Machine-learning estimates, not calculations

## cubic BAs (F-43m), Sb substituting for B immediately neighbouring the Be-on-B substitution
ML-HSE06 results
binding energy for Be_B(-1) + Sb_B(+2) → Be_B–Sb_B(+1): 0.92 eV

## InGaZnO4 (P2/m), nearest-neighbor pair of an indium vacancy and barium substituting for zinc, an ordered alloy
surrogate HSE06 results
defect-pair binding energy for Ba_Zn(0) + v_In(-3) → Ba_Zn–v_In(-3): 0.62 eV

## germanium, nearest-neighbor pair of a Cu interstitial and a Cl atom at an interstitial site
surrogate HSE06 results
binding energy for all-neutral constituents: 0.49 eV

## cubic diamond (C), vacancy of C next to interstitial Co
ML-predicted HSE06 results
binding energy, neutral complex from neutral partners: 7.16 eV

## hafnon (HfSiO4), nearest-neighbor pair of a Fe interstitial and an extra, interstitial C atom
ML-estimated HSE06 results
reaction energy gain for C_i(-1) + Fe_i(0) → C_i–Fe_i(-1): 1.73 eV

## hexagonal La2O3 (P-3m1), Si-on-La substitution adjacent to Mn at an interstitial site
ML-estimated HSE06 results
binding energy in the neutral charge state: 1.69 eV

## m-HfO2, iodine on the oxygen site next to a carbon interstitial
ML-HSE06 results
binding energy (positive if they attract) (Fermi level at mid-gap): 0.45 eV

## wurtzite ZnO, In on Zn's site next to interstitial Co
ML-HSE06 results
fixed-charge binding energy (q = +2): -0.61 eV

## fluorite CeO2, Ta on Ce's site next to Te on O's site
ML-estimated HSE06 results
complex binding energy for total charge +3: 0.87 eV

## Au, S_Au–V_Au pair, fcc
ML-predicted r2SCAN results
hopping barrier for long-range diffusion: 0.29 eV

## zinc-blende GaAs, C on As's site next to Zr on Ga's site
surrogate HSE06 results
binding energy (positive if they attract) (C_As(-1) + Zr_Ga(+1) → C_As–Zr_Ga(0)): 0.49 eV

## Si (Fd-3m), B migration by the vacancy mechanism, diamond-cubic, on Si's site, paired with a vacancy of Si, charge +1
ML-HSE06 results
migration barrier: 2.2 eV